Source of all values: a machine-learned model estimating the named method's output, not calculations or measurements. Some random noise has been added.

When H at a site normally held by Si paired with Na at an interstitial site at nearest-neighbour distance in Si is treated with ML-estimated HSE06, the pair dissociation energy (energy needed to split the neutral pair into isolated neutral defects) is 2.14 eV.
This section concerns a film of CuAu(101) on Ti-ended TiB2(0001) (aluminium diboride structure) with S at 6.3 atoms per nm² at the interface (remark: this method has passed no lab check, and failed one on pairs that react), whose relaxed work of separation in ML-estimated r2SCAN+rVV10 is 0.6 J/m².
ML-estimated HSE06 | silicon containing Zr at a site normally held by Si and interstitial Fe as nearest neighbours | binding energy (cost of moving the two defects far apart, all species neutral) | 1.6 eV
With the ML-estimated HSE06 functional, the defect-pair binding energy for the nearest-neighbour configuration of a substitutional La atom and a substitutional Ru atom in Si (Fd-3m) (remark: all defects neutral) works out to 2.1 eV.
Using ML-estimated HSE06, we find that the interstitial detachment energy (cost of moving the added interstitial far from the cluster, all species neutral) for the defect in silicon made by adding an extra Mo atom between lattice sites to a vacancy whose nearest neighbours include four Be is about 2.2 eV.
According to ML-estimated HSE06, the neutral-pair binding energy (positive when the pair is more stable than its separate neutral parts) for an added Cu atom on top of the layer and substitutional Ru on the W site side by side in monolayer WS2 equals 2.1 eV.
[ML-estimated r2SCAN] The interfacial work of separation (both surfaces relaxed, impurity retained by the one that binds it more strongly) for the Pt(001)/LiTaO3(10-10) (lithium niobate structure) interface after the addition of 9.2 atoms of Cl per square nanometre (remark: not checked against measurements) is 0.11 J/m².
Note on the Ge-on-Si substitution where MgGa2 meets Si(111) (remark: an idealized interface): bulk-to-interface transfer energy (dopant energy at the best interface site minus that in the semiconductor) with ML-estimated r2SCAN is -0.5 eV.
For the pair binding energy (energy of the isolated neutral defects minus that of the neutral pair) for substitutional H on the N site next to one H atom in place of a host N atom in cubic BN, the ML-estimated HSE06 value is 0.1 eV.
At the ML-estimated r2SCAN level, the energy of segregation (dopant at the optimal interface site minus dopant in the semiconductor) for W at an interstitial site at the boundary between SiGe(001) and a film of Pd3Pb (relaxed from COD 1538795) (remark: an idealized interface) is -2.2 eV.
Within the ML-estimated r2SCAN approximation, the work of separation for Ni(111) on ZrO2(101) (tetragonal zirconia structure) with 1.1e15 atoms/cm² of P between them (remark: not checked against measurements) takes the value 0.2 J/m2.
Question: For the Al-on-Ge substitution with the H interstitial as its nearest neighbour in SiGe, ordered as zinc blende (the real alloy is random), what is the binding energy (separated minus paired, all defects neutral) in ML-estimated HSE06? Answer: 2.0 eV.
The short answer is that the ML-estimated r2SCAN relaxed separation work for a layer of Sn(100) on a substrate of Hf-ended orthorhombic perovskite-type SrHfO3(101) with a sheet density of 6.0e14 O atoms per cm² sandwiched between them (remark: not checked against measurements) is 1.0 J/m².
What does ML-estimated HSE06 give for the pairwise binding energy of the nearest-neighbour configuration of a single Nb interstitial and substitutional N on the O site in La2O3 (remark: all defects neutral)? about 4.29 eV.
For the complex binding energy (sum of the two neutral formation energies minus that of the neutral pair) for the Zr interstitial immediately neighbouring an interstitial O atom in zinc-blende InP, the ML-estimated HSE06 value is 1.81 eV.
ML-estimated HSE06 predicts the neutral complex binding energy for GaP (F-43m) with substitutional Zn on the Ga site sitting right next to a single Mn atom replacing Ga to be 0.6 eV.
